Calculated results with some random noise added

| formula | symmetry | case | theory | remark | result |
|---|---|---|---|---|---|
| β-Si3N4 | - | complex of Ge substituting for Si and a V_N vacancy | approximate HSE06 | - | ε(+1/0) measured down from the conduction band edge 3.19 eV |
| diamond cubic Si | Fd-3m | interstitial C atom paired with As on the Si sublattice at nearest-neighbour distance | approximate HSE06 | at or just beyond a band edge in HSE06 | transition level above valence band (+2/+1) -0.12 eV |
| rock-salt MgO | - | +1 state of Cl_O bound to a nearest-neighbour O vacancy | approximate r2SCAN | At the highest saddle the closed shell isn't the lowest electronic state | migration barrier (in all three dimensions) 4.95 eV |
| Hf0.5Zr0.5O2 in hafnia's polar orthorhombic form, with Hf and Zr in alternate (001) planes | - | one N atom in place of a host O atom and one Sr atom in place of a host Hf atom on neighbouring sites | approximate HSE06 | - | binding energy of the -3 complex -0.66 eV |
| monoclinic HfO2 | P21/c | Sn on the Hf site beside a C atom occupying an O site | approximate HSE06 | - | fixed-charge binding energy for C_O(-2) + Sn_Hf(0) → C_O–Sn_Hf(-2) 1.02 eV |
| HfSiO4 | I41/amd | P on the Si sublattice and substitutional Y on the Hf site on neighbouring sites | approximate HSE06 | - | E_B (neutral) 6.28 eV |
| zinc-blende ZnSe | F-43m | Al atom occupying a Zn site next to a H_i interstitial | approximate HSE06 | - | binding energy of the neutral pair 2.24 eV |
| 2H-WSe2 | P63/mmc | vacancy of W next to interstitial H | approximate HSE06 | - | -1/-2 level, VBM-referenced 1.23 eV |
| C | Fd-3m | P_C-C_i pair | approximate HSE06 | P_C–C_i(0) is lower with its parts further apart | binding energy of the neutral pair 3.55 eV |
| BN | F-43m | H interstitial with charge +1, zinc-blende | approximate r2SCAN | - | energy barrier for diffusion (excluding formation) (in all three dimensions) 0.72 eV |
| beta-Ga2O3 | C2/m | nearest-neighbor pair of nitrogen replacing an oxygen atom and calcium replacing a gallium atom | approximate HSE06 | Ca_Ga–N_O(+1) has rearranged away from the named sites; the host may rearrange around Ca_Ga–N_O(+1) | +3/+1 ionization level above the VBM 1.53 eV |
| TiSi2 | Fddd | interstitial He diffusion, C54 | approximate r2SCAN | - | hopping barrier for long-range diffusion (in all three dimensions) 0.31 eV |
| bixbyite In2O3 | - | N_O-W_In complex | approximate HSE06 | - | ε(+4/+2) measured down from the conduction band edge 1.97 eV |
| wurtzite AlN | P63mc | Li at a site normally held by Al directly beside substitutional Si on the Al site | approximate HSE06 | - | binding energy of the pair in charge state -1 1.42 eV |
| zinc blende ZnTe | F-43m, No. 216 | vanadium hopping between interstitial positions, q = +2, unpaired electrons: 3 | approximate DFT (r2SCAN) | The search reached its limit of time before it had tried every likely hop, so a lower path is likelier than usual | 3D migration barrier 1.32 eV |
| α-quartz SiO2 | - | interstitially diffusing Fe [+1], unpaired electrons: 3 | approximate r2SCAN | - | migration barrier (along [0 0 1]) 0.45 eV |
| bulk 2H-WS2 | - | C_S-N_S complex | approximate HSE06 | C_S–N_S(-2) has its parts in two layers; C_S–N_S(-3) has its parts in two layers; at or just beyond a band edge in HSE06 | -2/-3 ionization level above the VBM 1.3 eV |
| TiO2 | I41/amd | interstitial Cu diffusion, anatase, charge +1 | approximate r2SCAN | - | migration barrier (in all three dimensions) 0.26 eV |
| alpha-Ge | - | C on Ge's site next to interstitial O | approximate HSE06 | - | binding energy (positive if they attract) (Fermi level at the conduction band's bottom) 0.11 eV |
| wurtzite GaN | P63mc | C in place of one Ga atom paired with interstitial H | approximate HSE06 | - | binding energy evaluated at mid-gap 1.74 eV |
| Si2N2O | Cmc21 | diffusing Fe interstitials carrying total charge 0, orthorhombic, unpaired electrons: 2 | approximate HSE06 | - | migration energy (along [0 0 1]) 0.58 eV |
| rhombohedral YOF | - | Zr on interstitial sites in charge state +4 | approximate HSE06 | In r2SCAN the search met a form with two or more host atoms on other elements' sites, 3.4 eV under the path's top; The lowest form's or the saddle's largest moves, in the smaller cell and then in HSE06, add up to over 0.8 Å, so HSE06's value is less sure | migration energy (within the (0 0 1) plane) 3.71 eV |
| ZB GaAs | - | Cu on Ga's site next to In on Ga's site | approximate HSE06 | - | location of ε(-1/-2) above the valence band edge 0.44 eV |
| m-ZrO2 | - | Ga on Zr's site next to La on Zr's site | approximate HSE06 | - | binding energy with the Fermi level at mid-gap 0.24 eV |